The numbers that follow are not calculations or measurements: all are machine-learned estimates of what the specified method would give. Some random noise has been added.

For the Na_i-Zr_Ge complex in zinc blende SiGe (compositionally ordered alloy), the binding energy (positive if they attract) (between neutral defects) at the surrogate DFT-HSE06 level of theory is 0.6 eV.
We consider an interstitial manganese atom attached to a cluster of one S substituted next to a vacancy in diamond cubic Si (Fd-3m), for which the surrogate DFT-HSE06 interstitial binding energy (relative to the existing neutral cluster and a distant neutral interstitial, positive if bound) is about 3.2 eV.
With the surrogate DFT-HSE06 functional, the E_b for neutral pair from neutral constituents (positive = bound) for an In–N defect pair (In_{Ge}–N_{i}) in zinc-blende Si0.5Ge0.5 (#216, atomically ordered alloy) works out to 1.4 eV.
With exchange and correlation described by surrogate DFT-r2SCAN, the segregation energy for interstitial chlorine at the Sc3Si5/Ge (100) interface (remark: an idealized interface) is -4.3 eV.
The entry for a Ta atom occupying a Ge lattice site complexed with a Mn atom occupying a Si lattice site (Ta_Ge–Mn_Si) in zinc blende Si0.5Ge0.5 (ordered alloy structure) records the surrogate DFT-HSE06 E_bind (neutral defects, energy cost of separating the pair) as 2.8 eV.
Surrogate r²SCAN+rVV10 predicts the interfacial work of separation for Co (0001) in contact with WO3 (001) across an interface containing an amount of fluorine equivalent to 0.19 ML (remark: this method failed a lab check: a work of adhesion's change between two substrates) to be 1.4 J m⁻².
Evaluating the segregation energy (negative when the best interface site is more stable than a site inside the semiconductor) for one silver atom in an interstitial position at the plane of contact between HfMo2 and Si (100) (remark: an idealized interface) with surrogate DFT-r2SCAN gives -2.3 eV.
If surrogate DFT-HSE06 is used for a complex of a Bi substitutional and a Sr substitutional (Bi_Si–Sr_Si) in Si, the resulting pairing energy for neutral defects (positive if bound) is 1.8 eV.
For an added platinum atom on top of the layer adjacent to the hydrogen-on-Se substitution in single-layer WSe2, the pair dissociation energy (energy needed to split the neutral pair into isolated neutral defects) at the surrogate DFT-HSE06 level of theory is 2.6 eV.
The relaxed work of separation that surrogate DFT-r2SCAN assigns to an interface holding oxygen at 3/4 monolayer coverage between Ru (0001) and corundum-structured In2O3 (0001) (remark: not checked against measurements) is 0.3 J m⁻².
The interface segregation energy (referenced to the dopant inside the semiconductor, negative if the best interface site attracts it) for a single magnesium atom replacing Ge at the interface of ZrGe2 on Ge (111) (remark: an idealized interface), according to surrogate DFT-r2SCAN, is about -2.4 eV.
For nitrogen occupying one Ge site placed at the PdCu-on-Ge (100) interface (remark: an idealized interface), the surrogate DFT-r2SCAN bulk-to-interface transfer energy (dopant energy at the best interface site minus that in the semiconductor) is -1.57 eV.
In surrogate r²SCAN+rVV10, the relaxed separation work (lower of the values for leaving the impurity on the film or on the substrate) associated with CuAu (101) bonded to Hf-terminated HfB2 (0001) with 2.6e14 sulfur atoms per square centimetre in between (remark: this method has passed no lab check, and failed one on pairs that react) is about 2.4 J m⁻².
With the surrogate DFT-HSE06 functional, the binding energy (energy cost of separating the pair) for neutral defects for Y_{Hf}-Te_{O} in hafnium(IV) oxide (Pca2_1) works out to about 1.2 eV.
